amorphous Ge3Te71S26 (at.%) by ML-r2SCAN+rVV10 (remark: a learned potential made the glass) -> ΔEf 0.10 eV/atom
amorphous Co43W35B22 (at.%) by ML-r²SCAN (remark: a learned potential made the glass) -> ΔEf 0.12 eV/atom
amorphous C43Si36H21 at 2.680 g/cm³ by ML-r2SCAN+rVV10 (remark: a learned potential made the glass) -> ΔEf 0.08 eV/atom
amorphous Ge28As27Te45 (at.%) by ML-r2SCAN+rVV10 (remark: a learned potential made the glass) -> ΔEf 0.08 eV/atom
amorphous Sn15As20Te65 (at.%) by ML-r2SCAN+rVV10 (remark: a learned potential made the glass) -> ΔEf 0.04 eV/atom
amorphous As55Sn35Sb10 oxide by ML-r2SCAN+rVV10 (remark: a learned potential made the glass) -> ΔEf -1.60 eV/atom
amorphous In2O3-ZnO-SnO2 (molar ratio 72.4:15.5:12.1) by ML-r2SCAN+rVV10 (remark: a learned potential made the glass) -> ΔEf -1.75 eV/atom
amorphous Si65Hf28Ca7 oxide by ML-r2SCAN+rVV10 (remark: a learned potential made the glass) -> ΔEf -3.19 eV/atom
amorphous (La2O3)0.451(SiO2)0.316(HfO2)0.18(Al2O3)0.053 by ML-r2SCAN+rVV10 (remark: a learned potential made the glass) -> ΔEf -3.60 eV/atom
amorphous Co55Nb33Ta12 oxynitride with 12% N by ML-r2SCAN+rVV10 (remark: a learned potential made the glass) -> ΔEf -2.26 eV/atom
amorphous Si84H5C11 at 2.114 g/cm³ by ML-r2SCAN+rVV10 (remark: a learned potential made the glass) -> ΔEf 0.31 eV/atom
amorphous Ge20As19Sb12Se49 (at.%) by ML-r2SCAN+rVV10 (remark: a learned potential made the glass) -> ΔEf -0.11 eV/atom
amorphous Ge38S30Te32 by ML-r2SCAN+rVV10 (remark: a learned potential made the glass) -> ΔEf -0.09 eV/atom
amorphous W18B63H19 (at.%, density 2.031 g/cm³) by ML-r2SCAN+rVV10 (remark: a learned potential made the glass) -> ΔEf 0.12 eV/atom
amorphous W79Mo21 (at.%) by ML-r²SCAN (remark: a learned potential made the glass) -> ΔEf 0.40 eV/atom
amorphous (SiO2)0.67(WO3)0.22(MgO)0.11 by ML-r2SCAN+rVV10 (remark: a learned potential made the glass) -> ΔEf -2.73 eV/atom